Y₂SnS₄ (R3̄m, No. 166)
functional: ML-r²SCAN
hole effective mass: 0.90 mₑ

La₂Ni₂Se₂O₃ (Pnna, No. 52)
functional: ML-r²SCAN
hole effective mass: 1.41 mₑ

Ba2NaSbS2F8 (P-31c)
functional: ML-r²SCAN
hole effective mass: 9.7 mₑ

RbTlF₂ (C222₁, No. 20)
functional: ML-r²SCAN
hole effective mass: 1.42 mₑ

Ba₃SrZr₂Mo₂O₁₂ (P1, No. 1)
functional: ML-r²SCAN+U
hole effective mass: 4.5 mₑ

AuNaO₂ (P2/c, No. 13)
functional: ML-r²SCAN
hole effective mass: 2.36 mₑ

CdAlO2 (P63/mmc)
functional: ML-r²SCAN
hole effective mass: 0.79 mₑ

KTl₂ScF₆ (Fm3̄m, No. 225)
functional: ML-r²SCAN
hole effective mass: 2.89 mₑ

LiCa(SO₄)F (P1̄, No. 2)
functional: ML-r²SCAN
hole effective mass: 12.1 mₑ

Rb2Ba2EuPtI4F7 (P21/c)
functional: ML-r²SCAN+rVV10
hole effective mass: 5.2 mₑ

LiPb₂Br₅ (I4/mcm, No. 140)
functional: ML-r²SCAN+rVV10
hole effective mass: 1.71 mₑ

CaSnGeO₅ (C2/c, No. 15)
functional: ML-r²SCAN
hole effective mass: 3.13 mₑ